Calculated results with some random noise added

Task: estimate the approximate HSE06 hybrid DFT result for gallium at the silicon position neighboring a hydrogen interstitial defect in 4H-silicon carbide.
Answer: binding energy (positive if they attract) (Fermi level at the conduction band's bottom) -0.89 eV

Task: estimate the approximate HSE06 hybrid DFT result for a substitutional gallium impurity neighboring a substitutional antimony impurity in c-silicon.
Answer: binding energy (positive if they attract) (Fermi level at mid-gap) 0.66 eV

Q: What does approximate HSE06 hybrid DFT give for the oxygen vacancy neighboring a hydrogen interstitial defect in corundum (aluminium oxide)?
A: The binding energy (positive if they attract) (v_O(-2) + H_i(-1) → v_O–H_i(-3)) is 0.61 eV.

Task: estimate the approximate HSE06 hybrid DFT result for antimony at the germanium position neighboring silicon at the germanium position in rutile germanium oxide (No. 136).
Answer: binding energy (positive if they attract) (between neutral defects) -0.23 eV